Machine-learning estimates, not calculations

formula; method; remark; work of separation W_sep [J m-2]
tetragonal FePd (101)/orthorhombic Y4C5 (100) interface; ML-estimated r2SCAN+rVV10; -; 2
orthorhombic ZrGe2 (001)/bcc Mo (111) interface; ML-estimated r2SCAN+rVV10; -; 3.3
Ba (110) coating on NaTaO3 (001); ML-estimated r2SCAN+rVV10; this method failed a lab check: a work of adhesion's change between two substrates; 1.2
P63/mmc Ta2GaC(0001) on Pbcm PbO(100); ML-estimated r2SCAN+rVV10; this method failed a lab check: work of separation; 1.2
L12 VIr3 (100)/defect chalcopyrite ZnAl2Se4 (100) interface; ML-estimated r2SCAN+rVV10; this method failed a lab check: work of separation; 2.5
hexagonal NbSe2 (0001)/A15 Nb3Au (111) interface; ML-estimated r2SCAN+rVV10; -; 2.2
Fm-3m LaSe(100) on P6/mmm LaZn5(10-10); ML-estimated r2SCAN+rVV10; -; 1.4
rhombohedral KYS2 (0001)/rhombohedral RbHoS2 (11-20) interface; ML-estimated r2SCAN+rVV10; -; 0.4
TiAl(101) on MoSi2(110) (molybdenum disilicide structure); ML-estimated r2SCAN+rVV10; this method has passed no lab check, and failed one on pairs that react; 3.5
Pm-3m MgPd(100) on Fm-3m Ba2MgWO6(100); ML-estimated r2SCAN+rVV10; this method failed a lab check: work of separation; 1.3
I4/mcm Mo5Si3(110) on P-6m2 LiPd(0001); ML-estimated r2SCAN+rVV10; -; 3.7
hexagonal TiSe (10-10)/rock-salt KH (110) interface; ML-estimated r2SCAN+rVV10; this method failed a lab check: work of separation; 0.2
cubic YB12 (100)/ZrSi2-type HfGe2 (010) interface; ML-estimated r2SCAN+rVV10; -; 3.4
half-Heusler ZrCoBi (110)/cubic SrS (100) interface; ML-estimated r2SCAN+rVV10; -; 0.9
Cmcm YGe3(010) on Pmmn Cu3Al(001); ML-estimated r2SCAN+rVV10; -; 2.7
Rh (001) coating on MoN (0001); ML-estimated r2SCAN+rVV10; this method has passed no lab check, and failed one on pairs that react; 3.9
L10 MnPt (101)/orthorhombic Al4CO4 (010) interface; ML-estimated r2SCAN+rVV10; this method failed a lab check: work of separation; 1.2
WC-type ZrTe (10-11)/loellingite FeAs2 (010) interface; ML-estimated r2SCAN+rVV10; this method failed a lab check: work of separation; 2.3
tetragonal Hf5Te4 (100)/α-CdP2 (110) interface; ML-estimated r2SCAN+rVV10; this method failed a lab check: work of separation; 0.6
Fm-3m Pt(100) on P6/mmm TaB2(0001); ML-estimated r2SCAN+rVV10; -; 6.7
cubic PdCu3 (110)/hexagonal AuSn (10-11) interface; ML-estimated r2SCAN+rVV10; -; 2.6
Rh(111) on TaN-ended Ta2N(10−11) (ε-Fe2N structure); ML-estimated r2SCAN+rVV10; this method has passed no lab check, and failed one on pairs that react; 4
orthorhombic PtGe (001)/monoclinic As2Te3 (001) interface; ML-estimated r2SCAN+rVV10; this method failed a lab check: work of separation; 0.8
P6/mmm AlB2(0001) on P2/c ScTaO4(110); ML-estimated r2SCAN+rVV10; this method failed a lab check: work of separation; 1
cubic ZrN (100)/trigonal CdAs2O6 (10-10) interface; ML-estimated r2SCAN+rVV10; this method failed a lab check: work of separation; 3.5
cubic SrPd2 (111)/cubic Na2Se (110) interface; ML-estimated r2SCAN+rVV10; this method failed a lab check: work of separation; 0.9
cubic PtSn2 (111)/orthorhombic CoAsS (100) interface; ML-estimated r2SCAN+rVV10; this method failed a lab check: work of separation; 1.1
hexagonal TaS2 (0001)/tetragonal Hf2Si (101) interface; ML-estimated r2SCAN+rVV10; -; 2.2
cubic ScPd3 (111)/rhombohedral Zr3O (0001) interface; ML-estimated r2SCAN+rVV10; -; 3.9
monoclinic Al2O3 (100)/defect chalcopyrite ZnAl2Se4 (001) interface; ML-estimated r2SCAN+rVV10; -; 0.5
L12 Ni3Si (100)/trigonal Ti2O (0001) interface; ML-estimated r2SCAN+rVV10; -; 5.9
Pb (111) coating on LiF (110); ML-estimated r2SCAN+rVV10; this method failed a lab check: a work of adhesion's change between two substrates; 0.3